Estimated by a model fitted to DFT

Task: estimate the ML-predicted r2SCAN+rVV10 result for ZnGeO3(0001) [R-3] grown on CuI(111)A [F-43m].
Answer: work of interfacial separation 0.6 J m-2

Q: What does ML-predicted r2SCAN+rVV10 give for Bi2Se3(0001) [R-3m] grown on ZnSnAs2(110) [I-42d]?
A: The work of interfacial separation is 0.22 J m-2.

Task: estimate the ML-predicted r2SCAN+rVV10 result for Rb2CaH4(001) [I4/mmm] grown on SrTiO3(100) [Pm-3m].
Answer: work of interfacial separation 0.54 J m-2

Q: What does ML-predicted r2SCAN+rVV10 give for I-42d CuInSe2(110) on R-3m CuRhO2(10-14)?
A: The work of interfacial separation is 0.94 J m-2.

Task: estimate the ML-predicted r2SCAN+rVV10 result for NbN(10-11) [P-6m2] grown on In(001) [I4/mmm].
Answer: work of interfacial separation 2.52 J m-2

Task: estimate the ML-predicted r2SCAN+rVV10 result for MnIr(112) [P4/mmm] grown on Ti3AlC2(0001) [P63/mmc].
Answer: work of interfacial separation 4.57 J m-2

Task: estimate the ML-predicted r2SCAN+rVV10 result for YZn(100) [Pm-3m] grown on NbGe2(0001) [P6222].
Answer: work of interfacial separation 2.98 J m-2

Q: What does ML-predicted r2SCAN+rVV10 give for VIr3(110) [Pm-3m] grown on TiW(110) [Fd-3m] [bcc (110)]?
A: The work of interfacial separation is 5.77 J m-2.

Task: estimate the ML-predicted r2SCAN+rVV10 result for NiGe(101) [Pnma] grown on Zr5Ge3(0001) [P63/mcm].
Answer: work of interfacial separation 3.56 J m-2

Q: What does ML-predicted r2SCAN+rVV10 give for In2O3(100) [Ia-3] grown on SnTe(100) [Fm-3m]?
A: The work of interfacial separation is 1.46 J m-2.

Task: estimate the ML-predicted r2SCAN+rVV10 result for PtIn2(111) [Fm-3m] grown on CaIn2P2(0001) [P63/mmc] (remark: this method failed a lab check: work of separation).
Answer: work of interfacial separation 1.76 J m-2

Q: What does ML-predicted r2SCAN+rVV10 give for CuAl(11-2) [C2/m] grown on PtCoO2(01-12) [R-3m]?
A: The work of interfacial separation is 2.67 J m-2.